Properties predicted by machine learning for possibly hypothetical materials (not simulated directly):

When the Be(0001)–AlF3(01−12) (rhombohedral trifluoride structure) interface is calculated with ML-r²SCAN+rVV10 with HSE06 band edges, the electron barrier is 2.52 eV.